Machine-learning estimates

Q: What does ML-HSE06 hybrid DFT give for CrAcSeO6 in P312?
A: The predicted band-gap energy is 3.81 eV.

Q: What does ML-HSE06 hybrid DFT give for SrLi2NH in I2_13?
A: The predicted band-gap energy is 2.92 eV.

Q: What does ML-HSE06 hybrid DFT give for Sc6CuN4 in Cmcm?
A: The predicted band-gap energy is 0.00 eV.

Q: What does ML-HSE06 hybrid DFT give for Ga3Ge6Te5 in Ibam?
A: The predicted band-gap energy is 0.00 eV.